cubic KMgF3 (100) covered by hexagonal BaAgSb (0001) by ML-r2SCAN+rVV10 with HSE06 band edges => valence offset (film less substrate) 7.0 eV
cubic InSb (110) covered by rhombohedral Bi2Se3 (0001) by ML-r2SCAN+rVV10 with HSE06 band edges => valence offset (film less substrate) -1.0 eV
PbFCl-type LaSF (001) covered by half-Heusler NbFeSb (110) by ML-r2SCAN+rVV10 with HSE06 band edges => valence offset (film less substrate) 1.9 eV
orthorhombic Te2SO7 (010) covered by rhombohedral RbPrSe2 (10-14) by ML-r2SCAN+rVV10 with HSE06 band edges (remark: 4f levels left out) => valence offset (film less substrate) 4.2 eV
orthorhombic Bi2GeO5 (100) covered by tetragonal Ba2HfS4 (001) by ML-r2SCAN+rVV10 with HSE06 band edges => valence offset (film less substrate) 1.3 eV
cubic InP (111)A covered by cubic NaBr (100), coincidence cell 2 by ML-r2SCAN+rVV10 with HSE06 band edges => valence offset (film less substrate) -2.6 eV
rhombohedral RbSmSe2 (0001) covered by spinel MgSc2S4 (110) by ML-r2SCAN+rVV10 with HSE06 band edges (remark: 4f levels left out) => valence offset (film less substrate) -2.1 eV
Cmcm TlI(010) on P21/m TiS3(001), fit 2 by ML-r2SCAN+rVV10 with HSE06 band edges => valence offset (film less substrate) 0.5 eV
monoclinic Ga4GeO8 (001) covered by cubic PrN (100) by ML-r2SCAN+rVV10 with HSE06 band edges (remark: 4f levels left out) => valence offset (film less substrate) 3.7 eV
tetragonal SnO2 (100) covered by trigonal MgI2 (0001) by ML-r2SCAN+rVV10 with HSE06 band edges => valence offset (film less substrate) 2.3 eV
rhombohedral RbIO3 (11-20) covered by hexagonal MoSe2 (0001) by ML-r2SCAN+rVV10 with HSE06 band edges => valence offset (film less substrate) 1.3 eV
cubic Ge (110) covered by monoclinic AlGa3N4 (010) [wurtzite (11-20)], coincidence cell 2 by ML-r2SCAN+rVV10 with HSE06 band edges => valence offset (film less substrate) -2.4 eV
rhombohedral GeSb2Te4 (0001) covered by half-Heusler LiZnN (110) by ML-r2SCAN+rVV10 with HSE06 band edges => valence offset (film less substrate) -0.1 eV
TiO2 (100) (P42/mnm) covered by tetragonal InGaP2 (100) [zincblende (110)] by ML-r2SCAN+rVV10 with HSE06 band edges => valence offset (film less substrate) 2.5 eV
tetragonal KAgO (110) covered by marcasite-type OsSb2 (110) by ML-r2SCAN+rVV10 with HSE06 band edges => valence offset (film less substrate) 1.0 eV
cubic ZnS (110) covered by orthorhombic Sr2Si (100) by ML-r2SCAN+rVV10 with HSE06 band edges => valence offset (film less substrate) 1.8 eV
rhombohedral Y6WO12 (01-12) covered by chalcopyrite CuBS2 (101) by ML-r2SCAN+rVV10 with HSE06 band edges => valence offset (film less substrate) 2.1 eV
R-3 ZnGeO3(0001) on Fd-3m Si(100), fit 4 by ML-r2SCAN+rVV10 with HSE06 band edges => valence offset (film less substrate) -3.6 eV
cubic C (100) covered by α-SeO2 (100) by ML-r2SCAN+rVV10 with HSE06 band edges => valence offset (film less substrate) -1.1 eV
ferroelectric orthorhombic ZrO2 (100) covered by hexagonal Na3P (0001) by ML-r2SCAN+rVV10 with HSE06 band edges => valence offset (film less substrate) 4.0 eV
P63/mmc MoTe2(0001) on Pbcm TlF(001) by ML-r2SCAN+rVV10 with HSE06 band edges => valence offset (film less substrate) 1.2 eV
cubic SrO (100) covered by rhombohedral IrF3 (10-14), coincidence cell 2 by ML-r2SCAN+rVV10 with HSE06 band edges => valence offset (film less substrate) 0.6 eV
hexagonal K3P (10-11) covered by cubic RbCl (100) by ML-r2SCAN+rVV10 with HSE06 band edges => valence offset (film less substrate) -4.8 eV
rhombohedral RbLaO2 (10-14) covered by tetragonal HgCdTe2 (001) [zincblende (100)] by ML-r2SCAN+rVV10 with HSE06 band edges => valence offset (film less substrate) 1.0 eV
tetragonal CuGaS2 (101) covered by orthorhombic Cd2GeAs4 (100) by ML-r2SCAN+rVV10 with HSE06 band edges => valence offset (film less substrate) 0.6 eV
cubic Si (110) covered by β-Lu2Si2O7 (110) by ML-r2SCAN+rVV10 with HSE06 band edges => valence offset (film less substrate) -4.3 eV
cubic Ge (111) covered by orthorhombic GaO2H (100) by ML-r2SCAN+rVV10 with HSE06 band edges => valence offset (film less substrate) -4.4 eV
F-43m YPtSb(100) on Fm-3m BaTe(100) by ML-r2SCAN+rVV10 with HSE06 band edges => valence offset (film less substrate) 2.0 eV
rhombohedral RbLaSe2 (10-14) covered by SiC (110) (F-43m), coincidence cell 2 by ML-r2SCAN+rVV10 with HSE06 band edges => valence offset (film less substrate) 0.0 eV
P-6m2 InSe(0001) on C2/c Bi2Se3O10(110) by ML-r2SCAN+rVV10 with HSE06 band edges => valence offset (film less substrate) 2.3 eV
orthorhombic Si2CN4 (100) covered by rock-salt LiF (100), coincidence cell 2 by ML-r2SCAN+rVV10 with HSE06 band edges => valence offset (film less substrate) -3.5 eV
double perovskite Ca3WO6 (10-1) covered by cubic BaS (100) by ML-r2SCAN+rVV10 with HSE06 band edges => valence offset (film less substrate) 1.5 eV